README: all listed values are machine-learned estimates of what the stated method would give and should not be cited as calculations or measurements. Some random noise has been added.

Within surrogate DFT-r2SCAN, the interface segregation energy (lowest-energy interface site minus semiconductor bulk site) for N on a host lattice site where scandium (hcp) meets silicon (001) (remark: an idealized interface) comes to -3.6 eV.
We consider the H_i defect at the rhenium (hcp)/silicon (111) interface (remark: an idealized interface), for which the surrogate DFT-r2SCAN interfacial segregation energy is -1.02 eV.
Surrogate DFT-r2SCAN | an extra C atom between lattice sites at the interface of RhSn2 (relaxed from COD 1523795) on silicon (001) (remark: an idealized interface) | dopant segregation energy | -2.3 eV
For reference, the surrogate DFT-r2SCAN segregation energy per dopant atom for interstitial Zn at the buried interface of europium (bcc)-covered germanium (001) (remark: an idealized interface) is -3.2 eV.
We consider substitutional Mg sitting between the lithium film and the SiGe (110) surface (remark: an idealized interface), for which the surrogate DFT-r2SCAN segregation energy (minimum dopant energy over interface sites minus its energy within the semiconductor) is -1.8 eV.
If surrogate DFT-r2SCAN is used for N substituting for Si located at the SiGe (001)/Pd3P (relaxed from COD 1539070) boundary (remark: an idealized interface), the resulting segregation energy (energy change on moving the dopant from inside the semiconductor to its most stable interface site) is about -1.6 eV.
This section concerns the S_i defect at the boundary between SiGe (110) and a film of copper (remark: an idealized interface), whose segregation energy (dopant energy at the best interface site minus that inside the semiconductor) in surrogate DFT-r2SCAN is -1.8 eV.
Within surrogate DFT-r2SCAN, the interfacial segregation energy (energy at the preferred interface site, taking the semiconductor interior as zero) for an interstitial F atom at an interface site in the dimolybdenum boride/germanium (111) stack (remark: an idealized interface) comes to -1.8 eV.
When a substitutional P atom at the interface between ruthenium and germanium (001) (remark: an idealized interface) is treated with surrogate DFT-r2SCAN, the segregation energy (negative when the best interface site is more stable than a site inside the semiconductor) is about -1.77 eV.
The surrogate DFT-r2SCAN number for the interfacial segregation energy (energy at the preferred interface site, taking the semiconductor interior as zero) of the sodium/silicon (110) interface with interstitial W (remark: an idealized interface) is -1.49 eV.
Note that the surrogate DFT-r2SCAN best-site segregation energy (interface minus semiconductor interior) for a single Pd interstitial at the interface between molybdenum and germanium (110) (remark: an idealized interface) is -2.13 eV.
Within the surrogate DFT-r2SCAN approximation, the segregation energy per atom (most stable interface position minus a position inside the semiconductor) for Mg substituting for Si at the boundary between SiGe (110) and a film of Au5Sn (remark: an idealized interface) takes the value -1.6 eV.
Estimated interface segregation energy (referenced to the dopant inside the semiconductor, negative if the best interface site attracts it) for the Be-on-Si substitution in the interfacial region of La5Si3 (relaxed from COD 1531377)/SiGe (001) (remark: an idealized interface) (surrogate DFT-r2SCAN): -1.2 eV.
Next is a substitutional Mg atom at the interface of zirconium digermanide on germanium (111) (remark: an idealized interface), where surrogate DFT-r2SCAN puts the segregation energy (final minus initial energy as the dopant leaves the semiconductor interior for the best interface site) at about -2.14 eV.
Surrogate DFT-r2SCAN segregation energy for one Ag atom in an interstitial position at the buried interface of lithium (bcc)-covered germanium (111) (remark: an idealized interface): -2.60 eV.
When a single C atom replacing Si at the plane of contact between zinc and silicon (110) (remark: an idealized interface) is treated with surrogate DFT-r2SCAN, the segregation energy (negative when the best interface site is more stable than a site inside the semiconductor) is -0.28 eV.
The surrogate DFT-r2SCAN interface segregation energy for an extra Sc atom between lattice sites at the interface that silicon (001) forms with hafnium (hcp) (remark: an idealized interface) is -1.88 eV.
